Values estimated by a neural network for materials that may not exist (not calculations):

Q: What does ML-r2SCAN give for Ir2Ba3 in Pbcn, #60?
A: The maximum plasma frequency is 1.77 eV.

Task: estimate the ML-r2SCAN result for In4Pd2LaBa in Amm2, #38.
Answer: maximum plasma frequency 3.64 eV

Q: What does ML-r2SCAN give for PtNiMg2 in P4/mmm, #123?
A: The maximum plasma frequency is 6.81 eV.

Task: estimate the ML-r²SCAN+rVV10 result for AlSrSb in Pnma, #62.
Answer: maximum plasma frequency 1.16 eV